Surrogate-model predictions

film of Pm3̄m KZnF₃(110) on R3̄m SrZrN₂(101̄4)
functional: ML-r2SCAN+rVV10
work of separation: 0.87 J/m2

film of Pm3̄m LuMg(100) on Fm3̄m Ag(111)
functional: ML-r2SCAN+rVV10
work of separation: 2.51 J/m2

AgMg(110)/RuO₂(110) interface
functional: ML-r2SCAN+rVV10
remark: this method has passed no lab check, and failed one on pairs that react
work of separation: 2.69 J/m2

Pm-3m BaSnO3(110) on Fm-3m CsF(100)
functional: ML-r2SCAN+rVV10
work of separation: 0.5 J/m2

film of R3m BaTiO₃(112̄0) on Pm3̄m PbTiO₃(100)
functional: ML-r2SCAN+rVV10
work of separation: 1.63 J/m2

film of R3̄c Cr₂O₃(0001) on P2₁2₁2₁ As₂O₅(110)
functional: ML-r2SCAN+rVV10
work of separation: 1.31 J/m2

film of P4/mmm TiAlN₂(110) [rock salt (100)] on P6₃/mmc LaSeF(0001)
functional: ML-r2SCAN+rVV10
remark: this method failed a lab check: work of separation
work of separation: 0.97 J/m2

Fm-3m Ag(100) on R-3m CdCN2(01-12)
functional: ML-r2SCAN+rVV10
remark: this method failed a lab check: work of separation
work of separation: 0.81 J/m2

film of Pm3̄m TiTc(100) on Pm3̄m TbHg(111)
functional: ML-r2SCAN+rVV10
work of separation: 3.44 J/m2

Ga(010)/PbWO₄(001) interface
functional: ML-r2SCAN+rVV10
remark: this method failed a lab check: a work of adhesion's change between two substrates
work of separation: 0.5 J/m2

Cmcm VB(010) on P4/nmm ThOS(001)
functional: ML-r2SCAN+rVV10
remark: this method failed a lab check: work of separation
work of separation: 1.98 J/m2

film of Pm3̄m LaAlO₃(100) on Cmc2₁ Bi₂SiO₅(100)
functional: ML-r2SCAN+rVV10
work of separation: 2.3 J/m2

film of Fddd SrN₆(001) on Fm3̄m LaP(100)
functional: ML-r2SCAN+rVV10
work of separation: 0.57 J/m2

film of Pm3̄m ErMg(110) on Ima2 Ca₂Al₂O₅(010)
functional: ML-r2SCAN+rVV10
remark: this method failed a lab check: work of separation
work of separation: 2.27 J/m2

film of Fd3̄m Bi₂Ir₂O₇(110) on Fm3̄m AcH₂(110)
functional: ML-r2SCAN+rVV10
work of separation: 3.64 J/m2

film of Pm3̄m YB₆(110) on Pm3̄m BaSnO₃(110)
functional: ML-r2SCAN+rVV10
remark: this method failed a lab check: work of separation
work of separation: 2.42 J/m2